| formula | space group | case | functional | result |
|---|---|---|---|---|
| BiMoF6 | R-3 | - | ML-r2SCAN+U | mh 5.4 m_e |
| Sr2La23IrThTeSe18S3 | P1 | (01-2) surface | ML-r2SCAN+rVV10 | surface formation energy 0.77 J m⁻² |